# ML estimates for materials that may not exist

ML-r2SCAN run on Ga₂RhRuSr [P4/mmm, No. 123] finished: ρλ along the worst axis = 20.2 ×10⁻¹⁶ Ω m²
ML-r2SCAN run on Sc₄Ti₈Si₃Pd₉ [Imm2, No. 44] finished: ρλ along the worst axis = 73 ×10⁻¹⁶ Ω m²
ML-r2SCAN run on CrTiHf [Imma, No. 74] finished: ρλ along the worst axis = 21.0 ×10⁻¹⁶ Ω m²
ML-r2SCAN run on Sn₄IrCuCa₂ [Amm2, No. 38] finished: ρλ along the worst axis = 25.4 ×10⁻¹⁶ Ω m²
ML-r2SCAN run on Co₂Al₂₁Zr₅Gd₄Ge₆ [P4/mmm, No. 123] finished: ρλ along the worst axis = 96 ×10⁻¹⁶ Ω m²
ML-r2SCAN run on Fe₈DyMg₃ [P6/mmm, No. 191] finished: ρλ along the worst axis = 18.0 ×10⁻¹⁶ Ω m²
ML-r2SCAN run on Ru₄Sn₆NiIn₄Ba₃ [I4̄, No. 82] finished: ρλ along the worst axis = 41.3 ×10⁻¹⁶ Ω m²
ML-r2SCAN+rVV10 run on Mn2Bi2Te2S [Pmmn] finished: ρλ along the worst axis = 250 ×10⁻¹⁶ Ω m²
ML-r2SCAN run on In₂La [C2/m, No. 12] finished: ρλ along the worst axis = 46.3 ×10⁻¹⁶ Ω m²
ML-r2SCAN run on In₉Fe₃Ca [C2/m, No. 12] finished: ρλ along the worst axis = 26.5 ×10⁻¹⁶ Ω m²
ML-r2SCAN run on Pt₂BaGe₂ [Pmmn, No. 59] finished: ρλ along the worst axis = 58 ×10⁻¹⁶ Ω m²
ML-r2SCAN run on AgPd₆Ba₂Ge [C2/m, No. 12] finished: ρλ along the worst axis = 34.1 ×10⁻¹⁶ Ω m²